Surrogate-model predictions

| Formula | Symmetry | Case | Theory | Result |
|---|---|---|---|---|
| bixbyite Y2O3 | - | Sb on the Y sublattice as a nearest neighbour of Ge substituting for Y | ML-predicted HSE06 | binding energy (positive if they attract) (Ge_Y(+1) + Sb_Y(0) → Ge_Y–Sb_Y(+1)) 0.56 eV |
| diamond cubic Si | Fd-3m | Sn on the Si sublattice adjacent to Mn at an interstitial site | surrogate HSE06 | pair binding energy for a Fermi level at the conduction band's bottom 0.1 eV |
| tungstenite (WS2) | P63/mmc | As_W-Cd_W complex | ML-predicted HSE06 | complex binding energy with E_F at the conduction band's bottom -1.02 eV |
| C | Fd-3m | interstitial C next to interstitial O | estimated HSE06 | pair binding energy (C_i(-1) + O_i(0) → C_i–O_i(-1)) 3.78 eV |
| low quartz (SiO2) | - | V_Si-Fe_i complex | surrogate HSE06 | energy lowering upon pairing, v_Si(0) + Fe_i(+1) → v_Si–Fe_i(+1) 3.98 eV |
| Cu2O | Pn-3m | complex of Ge on the Cu sublattice and Li at a site normally held by Cu at nearest-neighbour separation | ML-predicted HSE06 | binding energy evaluated at the valence band's top 0.14 eV |
| monoclinic HfO2 | - | first-neighbour pair formed by the Cd-on-Hf substitution and Ag on the Hf sublattice | estimated HSE06 | binding energy (positive if they attract) (Fermi level at the host's own trapped hole's level) 0.41 eV |
| beta-Si3N4 | P63/m | N vacancy next to an O interstitial | estimated HSE06 | binding energy (positive if they attract) (between neutral defects) 3.62 eV |
| zinc-blende CdTe | - | In_Cd-Li_i complex | surrogate HSE06 | binding energy (positive if they attract) (Fermi level at the conduction band's bottom) -0.31 eV |
| rhombohedral LaAlO3 | - | complex of a Ca_Al substitution and a Na_Al substitution | estimated HSE06 | complex binding energy for total charge +1 0.81 eV |
| wurtzite BeO | - | one C atom in place of a host O atom and Na substituting for Be side by side | ML-estimated HSE06 | binding energy of the complex formed via C_O(+4) + Na_Be(0) → C_O–Na_Be(+4) 3.95 eV |
| zinc-blende AlAs | F-43m | Al vacancy and the Li_i defect on neighbouring sites | ML-predicted HSE06 | charge-neutral pair binding energy 2.21 eV |
| wurtzite AlN | - | complex of an extra K atom between lattice sites and C at a site normally held by Al at nearest-neighbour separation | ML-predicted HSE06 | association energy for C_Al(-1) + K_i(+1) → C_Al–K_i(0) 1.92 eV |
| crystalline InGaZnO4, with Ga and Zn ordered in rows | - | nearest-neighbour configuration of P on the Zn sublattice and one Co atom in an interstitial position | surrogate HSE06 | complex binding energy for total charge +4 -0.88 eV |
| bulk 2H-MoS2 | - | Ti on Mo's site next to interstitial Co | ML-predicted HSE06 | equilibrium binding energy at the valence band's top 0.53 eV |
| 3C-SiC | F-43m | single Re atom replacing C paired with the C interstitial at nearest-neighbour distance | estimated HSE06 | equilibrium binding energy at mid-gap 2.51 eV |
| alpha-Ge | - | H_i interstitial beside F in place of one Ge atom | ML-HSE06 | binding energy (positive if they attract) (Fermi level at the valence band's top) 1.75 eV |
| α-Al2O3 | - | 1NN complex of one W atom in place of a host Al atom with W substituting for Al | ML-predicted HSE06 | binding energy, neutral complex from neutral partners 1.11 eV |
| zinc-blende GaP | - | nearest-neighbour pair of the In-on-Ga substitution and one Ca atom in place of a host Ga atom | ML-predicted HSE06 | binding energy, neutral complex from neutral partners -0.04 eV |
| orthorhombic Si2N2O | - | extra, interstitial F atom beside Fe replacing a Si atom | ML-estimated HSE06 | binding energy (attraction positive) for Fe_Si(-1) + F_i(0) → Fe_Si–F_i(-1) 1.03 eV |
| 2H-WSe2 | - | Al_W-Al_W complex | ML-estimated HSE06 | binding energy (positive if they attract) (Fermi level at the conduction band's bottom) -2.15 eV |
| fluorite CeO2 | - | Ti_Ce-V_O complex | ML-predicted HSE06 | fixed-charge binding energy for Ti_Ce(0) + v_O(0) → Ti_Ce–v_O(0) 0.54 eV |
| monoclinic ZrO2 | P21/c | Ba on Zr's site next to Cl on O's site | surrogate HSE06 | binding energy of the +1 complex 0.87 eV |
| anatase TiO2 | - | Li_Ti-Mg_Ti pair | ML-predicted HSE06 | binding energy (positive if they attract) (Li_Ti(0) + Mg_Ti(-2) → Li_Ti–Mg_Ti(-2)) 0.42 eV |